an ML model of a dielectric-dependent hybrid + SOC predicts that the PbSnO3/LaScO3 interface grown on SrSnO3(001) (remark: this method failed a lab check) has a hole barrier from the first layer into the second of 0.59 eV.